# Estimates from a network trained on simulations

| Formula | Functional | Remark | Work of separation [J/m²] |
|---|---|---|---|
| Pd(001) on Mo2N(001) (anti-anatase structure) | ML-r2SCAN+rVV10 | this method failed a lab check | 3.75 |
| CuPd (110)/LaOCl (001) interface | ML-r2SCAN+rVV10 | this method failed a lab check | 0.64 |
| W (110)/InTaO4 (010) interface | ML-r2SCAN+rVV10 | this method failed a lab check | 2.19 |
| Rh (001)/TiSi-terminated Ti5Si3 (0001) interface | ML-r2SCAN+rVV10 | this method failed a lab check | 5.47 |
| Hf (0001)/NaF (001) interface | ML-r2SCAN+rVV10 | this method failed a lab check | 0.53 |
| Cu3Au (111)/PtSi (011) interface | ML-r2SCAN+rVV10 | this method failed a lab check | 2.59 |
| Ti (0001)/NiSi (210) interface | ML-r2SCAN+rVV10 | this method failed a lab check | 4.31 |
| Pt3Sn (111)/VC (110) interface | ML-r2SCAN+rVV10 | this method failed a lab check | 3.61 |
| NiAl (110)/Zr-terminated SrZrO3 (010) interface | ML-r2SCAN+rVV10 | this method failed a lab check | 1.29 |
| La (001)/LiF (001) interface | ML-r2SCAN+rVV10 | this method failed a lab check | 0.30 |
| Pt(111) on YAlO3(001) (orthorhombic perovskite structure) | ML-r2SCAN+rVV10 | this method failed a lab check | 1.55 |
| CuZn (110)/α-cristobalite-structured SiO2 (001) interface | ML-r2SCAN+rVV10 | this method failed a lab check | 1.56 |